Task: estimate the ML-r²SCAN+U result for ErNi2ScO5 (space group P-1, #2).
Answer: 33 component of the elastic stiffness tensor in Voigt notation 263 GPa

Task: estimate the ML-r2SCAN result for Sr6Zn6Co13Cu6 (space group P2/m).
Answer: 33 component of the elastic stiffness tensor in Voigt notation 133 GPa

Q: What does ML-r2SCAN give for V3TaN (space group Cmcm, #63)?
A: The 33 component of the elastic stiffness tensor in Voigt notation is 414 GPa.

Q: What does ML-r2SCAN give for CuBiOs2Ru2 (space group P-3m1, #164)?
A: The 33 component of the elastic stiffness tensor in Voigt notation is 227 GPa.

Task: estimate the ML-r²SCAN and PBEsol+U result for MgAlBO4 (space group Pc).
Answer: 33 component of the elastic stiffness tensor in Voigt notation 311 GPa

Task: estimate the ML-r2SCAN result for Hf2Ta3ReMo4W (space group P4/mmm, #123).
Answer: 33 component of the elastic stiffness tensor in Voigt notation 361 GPa

Task: estimate the ML-r2SCAN result for Ta2Ru4FeMn4 (space group Fmmm, #69).
Answer: 33 component of the elastic stiffness tensor in Voigt notation 314 GPa

Task: estimate the ML-r2SCAN result for Na3SbO4 (space group C2/c, #15).
Answer: 33 component of the elastic stiffness tensor in Voigt notation 166 GPa

Task: estimate the ML-r2SCAN result for Mg2TaN3 (space group P2_12_12_1, #19).
Answer: 33 component of the elastic stiffness tensor in Voigt notation 182 GPa

Task: estimate the ML-r2SCAN result for MgGe(TeO4)3 (space group R3c, #161).
Answer: 33 component of the elastic stiffness tensor in Voigt notation 235 GPa

Q: What does ML-r2SCAN give for VTa4C4 (space group I4/m, #87)?
A: The 33 component of the elastic stiffness tensor in Voigt notation is 556 GPa.

Q: What does ML-r2SCAN give for Sc3SiGa3Ge2 (space group P-62m, #189)?
A: The 33 component of the elastic stiffness tensor in Voigt notation is 151 GPa.

Q: What does ML-r2SCAN give for Y2Ga9Cu3Sb4 (space group Pmm2, #25)?
A: The 33 component of the elastic stiffness tensor in Voigt notation is 120 GPa.

Q: What does ML-r2SCAN give for BeNH (space group Pnma, #62)?
A: The 33 component of the elastic stiffness tensor in Voigt notation is 93 GPa.

Q: What does ML-r²SCAN+rVV10 give for Co2In2Te3S (space group C2)?
A: The 33 component of the elastic stiffness tensor in Voigt notation is 64 GPa.

Task: estimate the ML-r²SCAN+rVV10 result for ordered Hf0.5Zr0.5S (space group R-3m, #166).
Answer: 33 component of the elastic stiffness tensor in Voigt notation 215 GPa

Q: What does ML-r2SCAN give for LaInGa2S6 (space group C2/c, #15)?
A: The 33 component of the elastic stiffness tensor in Voigt notation is 120 GPa.

Q: What does ML-r2SCAN give for Ca8Al4Ga9Sn3Pd16 (space group P4/nmm, #129)?
A: The 33 component of the elastic stiffness tensor in Voigt notation is 125 GPa.

Q: What does ML-r²SCAN+rVV10 give for Y3In3Te7Se2 (space group Fdd2, #43)?
A: The 33 component of the elastic stiffness tensor in Voigt notation is 50 GPa.

Task: estimate the ML-r²SCAN+rVV10 result for Ca2ZnP2 (space group Cmc2_1, #36).
Answer: 33 component of the elastic stiffness tensor in Voigt notation 81 GPa

Task: estimate the ML-r2SCAN result for ScFe2Bi3 (space group R3m).
Answer: 33 component of the elastic stiffness tensor in Voigt notation 80 GPa

Task: estimate the ML-r2SCAN result for Mg5VC6 (space group P4/mcc, #124).
Answer: 33 component of the elastic stiffness tensor in Voigt notation 247 GPa

Task: estimate the ML-r²SCAN+U result for RbSb(HPO3)2 (space group Cmc21).
Answer: 33 component of the elastic stiffness tensor in Voigt notation 32 GPa

Task: estimate the ML-r2SCAN result for Al6CuPd2S12 (space group P-3m1, #164).
Answer: 33 component of the elastic stiffness tensor in Voigt notation 91 GPa

Task: estimate the ML-r2SCAN result for Zn5TiAg4 (space group P4/mmm, #123).
Answer: 33 component of the elastic stiffness tensor in Voigt notation 121 GPa

Q: What does ML-r2SCAN give for BaYFe4In2 (space group P-6m2, #187)?
A: The 33 component of the elastic stiffness tensor in Voigt notation is 85 GPa.

Task: estimate the ML-r2SCAN result for AlBr3 (space group R-3c, #167).
Answer: 33 component of the elastic stiffness tensor in Voigt notation 51 GPa

Task: estimate the ML-r2SCAN result for Ba2Pd2NiSi3 (space group Cm).
Answer: 33 component of the elastic stiffness tensor in Voigt notation 101 GPa

Q: What does ML-r2SCAN give for NaIn(SeO3)2 (space group Pnma, #62)?
A: The 33 component of the elastic stiffness tensor in Voigt notation is 73 GPa.

Q: What does ML-r2SCAN give for Ag7IrF12 (space group P-1, #2)?
A: The 33 component of the elastic stiffness tensor in Voigt notation is 60 GPa.

Task: estimate the ML-r²SCAN+U result for ZnNiTi2O6 (space group P1, #1).
Answer: 33 component of the elastic stiffness tensor in Voigt notation 270 GPa

Task: estimate the ML-r2SCAN result for ScNb2S6 (space group C2/m, #12).
Answer: 33 component of the elastic stiffness tensor in Voigt notation 115 GPa